Machine-learning estimates (not calculations)

crystal; symmetry; theory; estimated minimum direct band gap [eV]
triclinic In7GaSe12; P1; ML-HSE06; 1.74